Machine-learning estimates, not calculations

| formula | method | remark | work of separation [J/m²] |
|---|---|---|---|
| P63/mmc Tl(0001) on a Pnnm FeAs2(101) substrate | ML-predicted r²SCAN+rVV10 | this method failed a lab check: work of separation | 1.24 |
| Fm-3m Ir2P(100) on a Cmcm TiSi2(001) substrate | ML-predicted r²SCAN+rVV10 | - | 5.24 |
| Im-3m V(100) on a Fd-3m C(111) substrate | ML-predicted r²SCAN+rVV10 | this method failed a lab check: work of separation | 5.92 |
| Fm-3m Al(111) on a P42/mnm MnF2(110) substrate | ML-predicted r²SCAN+rVV10 | this method failed a lab check: work of separation | 0.86 |